Surrogate-model predictions

## CuAu-I ordered InGaAs2 (P-4m2), 1NN complex of Sn at a site normally held by In with W substituting for In, an ordered alloy
ML-estimated HSE06 results
binding energy (positive if they attract) (Fermi level at the valence band's top): -0.64 eV

## Cu2O (Pn-3m), Cr_i-K_i pair
ML-estimated HSE06 results
defect-pair binding energy for Cr_i(+2) + K_i(+1) → Cr_i–K_i(+3): -0.9 eV

## wurtzite ZnO (P63mc), complex formed by a P-on-Zn substitution and an interstitial vanadium atom
estimated hybrid DFT (HSE06) results
binding energy (positive if they attract) (P_Zn(+3) + vanadium_i(+2) → P_Zn–vanadium_i(+5)): -1.89 eV

## bixbyite In2O3, Hf at a site normally held by In directly beside Ba substituting for In
estimated HSE06 results
binding energy (positive if they attract) (Ba_In(0) + Hf_In(+1) → Ba_In–Hf_In(+1)): 0.29 eV

## SiGe, ordered as zinc blende (the real alloy is random), interstitial Mn adjacent to Se substituting for Ge
ML-HSE06 results
binding energy (positive if they attract) (Se_Ge(+1) + Mn_i(+1) → Se_Ge–Mn_i(+2)): 0.34 eV

## Si2N2O (Cmc21), substitutional arsenic on the oxygen sublattice paired with substitutional hafnium on the silicon sublattice
estimated HSE06 results
binding energy (positive if they attract) (As_O(+2) + Hf_Si(0) + 2 h⁺ → As_O–Hf_Si(+4)): 1.78 eV

## diamond cubic Si (Fd-3m), interstitial Ni next to interstitial vanadium (V, which isn't a vacancy)
estimated HSE results
binding energy (isolated defects minus complex) for Ni_i (q = 0) + vanadium_i (q = +1) → (Ni_i–vanadium_i) (q = +1): 0.33 eV

## cubic BAs (F-43m), nearest-neighbor pair of fluorine in place of one arsenic atom and carbon on the arsenic site
ML-predicted HSE06 results
neutral complex dissociation energy: 1.73 eV

## diamond (C), nearest-neighbor pair of interstitial manganese and a Si_C substitution
ML-estimated HSE06 results
charge-conserving binding energy for Si_C(0) + Mn_i(+2) → Si_C–Mn_i(+2): 0.4 eV

## zinc-blende InP, Cl on P's site next to Ga on P's site
ML-HSE06 results
complex binding energy, Cl_P(+2) + Ga_P(0) → Cl_P–Ga_P(+2): 0.32 eV

## molybdenite (MoS2) (P63/mmc), V_S-O_i complex
ML-HSE06 results
binding energy (positive if they attract) (between neutral defects): 1.15 eV

## rutile GeO2, La_Ge-V_Ge pair
ML-HSE06 results
binding energy at E_F = mid-gap: 1.75 eV

## germanium, As_Ge-Re_Ge complex
ML-HSE06 results
binding energy in the neutral charge state: 0.55 eV

## wurtzite GaN, 1NN complex of a single Ca atom replacing Ga with the Sc-on-Ga substitution
ML-HSE06 results
fixed-charge binding energy for Ca_Ga(-1) + Sc_Ga(0) → Ca_Ga–Sc_Ga(-1): 0 eV

## α-Al2O3, S on O's site next to interstitial Ni
ML-HSE06 results
binding energy (positive if they attract) (between neutral defects): 0.48 eV

## zinc-blende GaP, interstitial Be in the first coordination shell of a single O atom replacing P
ML-estimated HSE06 results
binding energy (positive if they attract) (O_P(-1) + Be_i(0) → O_P–Be_i(-1)): 1.05 eV

## zinc-blende ZnSe (F-43m), nitrogen in place of one selenium atom next to an extra, interstitial beryllium atom
surrogate HSE06 results
binding energy (Fermi level at mid-gap): 1.86 eV

## 4H-SiC, 1NN complex of a single Cu interstitial with the K_i defect
ML-estimated HSE06 results
binding energy evaluated at the valence band's top: -0.15 eV

## low quartz (SiO2), S at a site normally held by O and one Hf atom in place of a host Si atom on neighbouring sites
ML-HSE06 results
defect-pair binding energy for Hf_Si(0) + S_O(+2) + h⁺ → Hf_Si–S_O(+3): 2.34 eV

## polar orthorhombic HfO2, Ni at a site normally held by Hf with a single Cr interstitial as its nearest neighbour
ML-HSE06 results
binding energy of the neutral pair: 5.46 eV

## zircon-type HfSiO4, Al_Si-Na_Si complex
ML-predicted HSE06 results
complex binding energy, Al_Si(0) + Na_Si(+1) → Al_Si–Na_Si(+1): 0.9 eV

## rutile TiO2 (P42/mnm), vacancy on the O sublattice immediately neighbouring the S_O substitutional defect
ML-HSE06 results
binding energy of the +4 complex: 0.46 eV

## zinc-blende CdTe, interstitial Ni with the Cl-on-Te substitution as its nearest neighbour
estimated HSE06 results
charge-conserving binding energy for Cl_Te(+1) + Ni_i(0) → Cl_Te–Ni_i(+1): 0.22 eV

## zinc-blende ZnTe, Be on Zn's site next to Mg on Zn's site
ML-HSE06 results
binding energy (positive if they attract) (Be_Zn(0) + Mg_Zn(0) → Be_Zn–Mg_Zn(0)): 0.08 eV

## InGaZnO4 (P2/m), Cd on In's site next to P on O's site, an ordered alloy
surrogate HSE06 results
complex binding energy with E_F at the conduction band's bottom: -0.32 eV

## bulk hexagonal BN, complex of Se substituting for N and an extra, interstitial Na atom
surrogate HSE06 results
binding energy (positive if they attract) (Se_N(0) + Na_i(0) → Se_N–Na_i(0)): 2.44 eV

## rhombohedral LaAlO3, nearest-neighbour configuration of K at an interstitial site and an extra Cu atom between lattice sites
ML-estimated HSE06 results
binding energy for E_F pinned at the conduction band's bottom: 0.54 eV

## C-type Y2O3, Ge on Y's site next to interstitial Be
surrogate HSE06 results
binding energy (positive if they attract) (Ge_Y(-1) + Be_i(0) → Ge_Y–Be_i(-1)): 1.67 eV

## bixbyite Sc2O3, Be on the Sc site next to an extra, interstitial Ni atom
ML-HSE06 results
energy lowering upon pairing, Be_Sc(-1) + Ni_i(0) → Be_Sc–Ni_i(-1): 1.06 eV

## Hf0.5Zr0.5O2 in hafnia's polar orthorhombic form, with Hf and Zr in alternate (001) planes, Re on the Zr site next to a Si_Zr substitution
ML-predicted HSE06 results
pair binding energy (Re_Zr(-3) + Si_Zr(-2) → Re_Zr–Si_Zr(-5)): -0.55 eV

## monoclinic ZrO2 (P21/c), Zn at a site normally held by Zr with N at a site normally held by O as its nearest neighbour
ML-estimated HSE06 results
binding energy, neutral complex from neutral partners: 3.34 eV

## rock-salt MgO, Ca at a site normally held by Mg and P occupying one Mg site on neighbouring sites
ML-HSE06 results
energy released by the reaction Ca_Mg(0) + P_Mg(+1) → Ca_Mg–P_Mg(+1): 0.28 eV